Estimates for ideal, clean interfaces

Task: estimate the surrogate r²SCAN+rVV10 result for C15 YRh2(111) on fcc Au(111).
Answer: work of separation 3.22 J/m²

Task: estimate the surrogate r²SCAN+rVV10 result for cubic Ge(100) on cubic AlP(100).
Answer: work of separation 1.58 J/m²

Task: estimate the surrogate r²SCAN+rVV10 result for P42/mnm TaO2(100) on P6/mmm YCu5(0001).
Answer: work of separation 1.99 J/m²

Q: What does surrogate r²SCAN+rVV10 give for hexagonal Ti(10-11) on tetragonal MgH2(101) (remark: this method failed a lab check: work of separation)?
A: The work of separation is 2.3 J/m².